# Neural-network predictions for possibly hypothetical materials

* junction between GaAs$_{0.5625}$Sb$_{0.4375}$ and InP$_{0.375}$Sb$_{0.625}$, pseudomorphic on In$_{0.25}$Al$_{0.75}$As(001): ML-HSE06+SOC (remark: this method failed a lab check) conduction-band edge of InP$_{0.375}$Sb$_{0.625}$ above that of GaAs$_{0.5625}$Sb$_{0.4375}$ -0.26 eV
* Cr$_2$ScCo in F$\bar{4}$3m, no. 216: ML-DFT-r2SCAN formation energy 0.05 eV per atom